{"formula": "Mg2In4Pd4RuAu4", "sg": "P63mc", "xc": "ML-r²SCAN", "ΔHf [eV/atom]": -0.42}
{"formula": "AlAs0.4375P0.5625/Al0.375Ga0.625As0.9375P0.0625 heterojunction, (001) orientation, at the in-plane lattice constant of GaP", "xc": "ML-HSE06+SOC", "remark": "this method failed a lab check", "conduction-band offset (second layer minus the first layer) [eV]": 0.42}